Approximate values: calculated results with some random noise added.

The approximate r2SCAN (Ansatz, on VASP's structure) value of the shift of the electron barrier for Si0.5Ge0.5 contacted by amorphous Ti0.50(Si,Ge)0.50 (wide sample 9) with C in place of Ge at site 5 of plane 2 (neighboring atoms: 3 Ge, 1 Si) is about 0.0 eV.
The entry for Si0.5Ge0.5 contacted by amorphous Ti0.50(Si,Ge)0.50 (wide sample 3) with S in place of Ge at site 6 of plane 5 (neighboring atoms: 1 Ge, 3 Si) records the approximate HSE06+SOC shift of the electron barrier as -0.71 eV.
The approximate HSE06+SOC value of the shift of the electron barrier for P substituting for Si in plane 4 (site 2, 4 Si neighbors) at the a-Co0.50Si0.50/Si interface, sample 2 is about -0.94 eV.
Method: approximate r2SCAN (VASP, relaxed); property: shift of the electron barrier; structure: Si0.5Ge0.5 contacted by amorphous Ti0.50(Si,Ge)0.50 (wide sample 7) with Se in place of Ge at site 7 of plane 3 (neighboring atoms: 2 Ge, 2 Si); value: -0.4 eV.
With the approximate r2SCAN (VASP, relaxed) functional, the shift of the electron barrier for the Ga-doped a-Ti0.50(Si,Ge)0.50/Si0.5Ge0.5 contact stack (wide sample 3, dopant occupying Ge site 15 in the film, next to 6 Ti, 1 Ge and 1 Si) works out to 0.1 eV.
Evaluating the shift of the electron barrier for sample 21 of Si0.5Ge0.5 contacted by amorphous Ti0.50(Si,Ge)0.50 with the Si atom at site 1 of plane 4 (adjacent to 1 Ge and 3 Si) replaced by Sb with approximate HSE06+SOC gives -0.87 eV.
With the approximate r2SCAN (VASP, unrelaxed, k points: 8) functional, the shift of the electron barrier for Ga substituting for Si in plane 3 (site 3, 4 Si neighbors) at the a-Ni0.50Si0.50/Si interface, sample 4 works out to 0.09 eV.
Approximate r2SCAN (VASP, relaxed) puts the shift of the electron barrier for substitutional Ga on Ge site 24 (7 Ti neighbors) in the amorphous Ti0.50(Si,Ge)0.50 contact layer on Si0.5Ge0.5 (wide sample 6) at about 0.20 eV.
Note that the approximate r2SCAN (Ansatz, on VASP's structure, spin orbit: False) shift of the electron barrier for Sb substituting for Si in plane 3 (site 1, 4 Si neighbors) at the a-Mo0.33Si0.67/Si interface, sample 2 is about -0.39 eV.
With the approximate r2SCAN (VASP, relaxed) functional, the shift of the electron barrier for C_i in the a-Ti0.50Si0.50 layer of a contact to Si (site 3, coordination 1 Ti + 4 Si, sample 2) works out to 0.02 eV.
For a-Ni0.50(Si,Ge)0.50/Si0.5Ge0.5 contact sample #4 with Si-site P (plane 2, site #4, neighbors 1 × Ni, 2 × Ge, 2 × Si), the shift of the electron barrier at the approximate HSE06+SOC level of theory is about -0.20 eV.
For reference, the approximate HSE06+SOC shift of the electron barrier for the S_Si defect with 3 Ti and 2 Si in its coordination shell at site 5 in plane 1 of the Si/a-Ti0.50Si0.50 junction (wide sample 4) is -0.13 eV.
The shift of the electron barrier obtained with approximate r2SCAN (VASP, unrelaxed) for Sn substituting for Si in plane 3 (site 3, 4 Si neighbors) at the a-Mo0.33Si0.67/Si interface, sample 2 is about 0.08 eV.
